Estimated by a model fitted to DFT

formula & space group & system & method & result \\
\hline
zinc-blende SiGe & F-43m & empty Si lattice site and S at a site normally held by Si on neighbouring sites, an ordered alloy & surrogate HSE06 & binding energy (positive if they attract) (S_Si(0) + v_Si(-1) → S_Si–v_Si(-1)) 1.37 eV \\
Hf0.5Zr0.5O2 in hafnia's polar orthorhombic form, with Hf and Zr in alternate (001) planes & - & Te in place of one O atom beside La in place of one Hf atom & surrogate HSE06 & pair binding energy (La_Hf(-1) + Te_O(-2) → La_Hf–Te_O(-3)) 0.36 eV \\
monoclinic HfO2 & P21/c & La on Hf's site next to interstitial Cr & surrogate HSE06 & pair binding energy at total charge +1 0.81 eV \\
tetragonal SrTiO3 & - & substitutional N on the O site with the In_Sr substitutional defect as its nearest neighbour & ML-HSE06 & binding energy (positive if they attract) (between neutral defects) 2.08 eV \\
cubic BAs & F-43m & extra, interstitial F atom paired with a H interstitial & ML-predicted HSE06 & binding energy of the -1 complex 0.58 eV \\
beta-Ga2O3 & C2/m & one Ge atom in place of a host Ga atom paired with Fe at an interstitial site at nearest-neighbour distance & estimated HSE06 & binding energy for all-neutral constituents -0.01 eV \\
α-Al2O3 & R-3c & first-neighbour pair formed by B substituting for Al and a vacancy on the Al sublattice & ML-predicted HSE06 & binding energy of the +3 complex 0.38 eV \\
rock-salt MgO & - & 1NN complex of Re at a site normally held by Mg with Fe occupying one Mg site & ML-estimated HSE06 & charge-conserving binding energy for Fe_Mg(+1) + Re_Mg(+2) → Fe_Mg–Re_Mg(+3) -0.62 eV \\